Surrogate-model predictions

Calculations on the Ni_i-F_i complex in monoclinic HfO2 in No. 14 with ML-HSE06 hybrid DFT yield a binding energy (positive if they attract) (F_i(0) + Ni_i(+2) → F_i–Ni_i(+2)) of 0.81 eV.